{"formula": "amorphous Co83Nb8Si9 alloy (at.%)", "xc": "ML-DFT-r2SCAN", "remark": "a learned potential made the glass", "ρ [g/cm³]": 8.5}
{"formula": "a-SrO–Ta2O5 (91.3 mol% SrO, 8.7 mol% Ta2O5)", "xc": "ML-r2SCAN+rVV10", "remark": "a learned potential made the glass", "ρ [g/cm³]": 5.1}